BaF2MgO4P(100) slab (P21/c), from the bulk band edges
functional: ML-HSE
IP: 7.50 eV

GaN covered by a-Ho0.7Si0.3O1.65
functional: ML-r2SCAN with hybrid band edges
remark: a learned potential made the glass; this method failed a lab check; 4f levels left out
band offset CBM(Ho0.7Si0.3O1.65) − CBM(GaN): 2.25 eV

In0.0625Al0.25Ga0.6875N/In0.25Al0.75N on GaN(10−10)
functional: ML-HSE06 + SOC
remark: this method failed a lab check
band offset CBM(In0.25Al0.75N) − CBM(In0.0625Al0.25Ga0.6875N): -0.04 eV

Be2TaIr (P42/mmc)
functional: ML-r²SCAN
modulus of elasticity in shear: 102 GPa